Learned estimates of DFT results (not simulated directly)

Compound & Functional & Remark & Result \\
\hline
In0.875Al0.125P/In0.6875Al0.0625Ga0.25As0.75P0.25 heterojunction grown on GaAs(001) & ML-HSE06 + spin-orbit coupling & this method failed a lab check & VBO (In0.875Al0.125P relative to In0.6875Al0.0625Ga0.25As0.75P0.25) -0.48 eV \\
GaP0.1875Sb0.8125/Al0.625Ga0.375As0.1875Sb0.8125 heterojunction grown on GaSb(110) & ML-HSE06 + spin-orbit coupling & this method failed a lab check & VBO (GaP0.1875Sb0.8125 relative to Al0.625Ga0.375As0.1875Sb0.8125) 0.28 eV \\
In0.25Ga0.75As0.1875Sb0.8125/In0.125Ga0.875Sb on In0.125Al0.875Sb(001) & ML-HSE06 + spin-orbit coupling & this method failed a lab check & VBO (In0.25Ga0.75As0.1875Sb0.8125 relative to In0.125Ga0.875Sb) -0.04 eV \\
In0.625Ga0.375As/In0.4375Ga0.5625As0.5625P0.4375 heterojunction grown on GaSb(001) & ML-HSE06 + spin-orbit coupling & this method failed a lab check & VBO (In0.625Ga0.375As relative to In0.4375Ga0.5625As0.5625P0.4375) 0.01 eV \\
Al0.75Ga0.25As/In0.75Al0.25P heterojunction grown on GaAs(001) & ML-HSE06 + spin-orbit coupling & this method failed a lab check & VBO (Al0.75Ga0.25As relative to In0.75Al0.25P) 0.11 eV \\
Al0.375Ga0.625Sb/AlAs0.125Sb0.875 heterojunction grown on GaSb(001) & ML-HSE06 + spin-orbit coupling & this method failed a lab check & VBO (Al0.375Ga0.625Sb relative to AlAs0.125Sb0.875) 0.36 eV \\
CdSe0.0625Te0.9375/CdS0.125Se0.125Te0.75 heterojunction grown on Zn0.1875Cd0.8125Te(001) & ML-HSE06 + spin-orbit coupling & this method failed a lab check & VBO (CdSe0.0625Te0.9375 relative to CdS0.125Se0.125Te0.75) 0.10 eV \\
ZnTe/In0.375Al0.625As heterojunction grown on GaSb(001) & ML-HSE06 + spin-orbit coupling & this method failed a lab check & VBO (ZnTe relative to In0.375Al0.625As) 0.02 eV \\
In0.5Ga0.5As/In0.8125Al0.1875P heterojunction grown on InP(110) & ML-HSE06 + spin-orbit coupling & this method failed a lab check & VBO (In0.5Ga0.5As relative to In0.8125Al0.1875P) 0.50 eV \\
Al0.4375Ga0.5625Sb/GaAs0.5P0.5 heterojunction grown on InAs(110) & ML-HSE06 + spin-orbit coupling & this method failed a lab check & VBO (Al0.4375Ga0.5625Sb relative to GaAs0.5P0.5) 0.27 eV \\
GaAs0.1875P0.8125/Ge heterojunction grown on Ge(001) & ML-HSE06 + spin-orbit coupling & this method failed a lab check & VBO (GaAs0.1875P0.8125 relative to Ge) -0.72 eV \\
Zn0.3125Mg0.6875S0.9375Te0.0625/Al0.6875Ga0.3125As0.3125P0.6875 heterojunction grown on GaAs(001) & ML-HSE06 + spin-orbit coupling & this method failed a lab check & VBO (Zn0.3125Mg0.6875S0.9375Te0.0625 relative to Al0.6875Ga0.3125As0.3125P0.6875) -1.12 eV \\
GaSb/In0.0625Al0.75Ga0.1875Sb heterojunction grown on GaSb(110) & ML-HSE06 + spin-orbit coupling & this method failed a lab check & VBO (GaSb relative to In0.0625Al0.75Ga0.1875Sb) 0.29 eV \\
Cd0.875Mg0.125Te/AlAs0.25Sb0.75 heterojunction grown on In0.375Al0.625Sb(110) & ML-HSE06 + spin-orbit coupling & this method failed a lab check & VBO (Cd0.875Mg0.125Te relative to AlAs0.25Sb0.75) -0.39 eV \\
InAs0.875Sb0.125/AlP on InP(001) & ML-HSE06 + spin-orbit coupling & this method failed a lab check & VBO (InAs0.875Sb0.125 relative to AlP) 0.95 eV \\
GaSb/GaAs0.25Sb0.75 heterojunction grown on InP0.875Sb0.125(001) & ML-HSE06 + spin-orbit coupling & this method failed a lab check & VBO (GaSb relative to GaAs0.25Sb0.75) 0.20 eV \\
Sn/Ge0.90625Sn0.09375 heterojunction grown on Si(001) & ML-HSE06 + spin-orbit coupling & this method failed a lab check & VBO (Sn relative to Ge0.90625Sn0.09375) -0.10 eV \\
GaP0.0625Sb0.9375/AlAs heterojunction grown on Al0.125Ga0.875Sb(001) & ML-HSE06 + spin-orbit coupling & this method failed a lab check & VBO (GaP0.0625Sb0.9375 relative to AlAs) 0.80 eV \\
In0.875Ga0.125As/GaAs on GaAs(110) & ML-HSE06 + spin-orbit coupling & this method failed a lab check & VBO (In0.875Ga0.125As relative to GaAs) 0.39 eV \\
InAs0.5P0.5/InP heterojunction grown on GaAs0.125Sb0.875(001) & ML-HSE06 + spin-orbit coupling & this method failed a lab check & VBO (InAs0.5P0.5 relative to InP) 0.13 eV \\
In0.5Al0.5As0.3125P0.6875/Zn0.8125Mg0.1875S0.1875Se0.8125 on GaAs(001) & ML-HSE06 + spin-orbit coupling & this method failed a lab check & VBO (In0.5Al0.5As0.3125P0.6875 relative to Zn0.8125Mg0.1875S0.1875Se0.8125) 0.67 eV \\
In0.125Ga0.875As0.6875Sb0.3125/Al0.25Ga0.75As0.5625Sb0.4375 heterojunction grown on In0.75Al0.25As(001) & ML-HSE06 + spin-orbit coupling & this method failed a lab check & VBO (In0.125Ga0.875As0.6875Sb0.3125 relative to Al0.25Ga0.75As0.5625Sb0.4375) 0.08 eV \\
Al0.5625Ga0.4375Sb/InAs0.6875P0.3125 heterojunction grown on Zn0.25Cd0.75Se(001) & ML-HSE06 + spin-orbit coupling & this method failed a lab check & VBO (Al0.5625Ga0.4375Sb relative to InAs0.6875P0.3125) 0.62 eV \\
In0.4375Ga0.5625As/In0.125Al0.875As0.625Sb0.375 heterojunction grown on GaAs(001) & ML-HSE06 + spin-orbit coupling & this method failed a lab check & VBO (In0.4375Ga0.5625As relative to In0.125Al0.875As0.625Sb0.375) -0.07 eV \\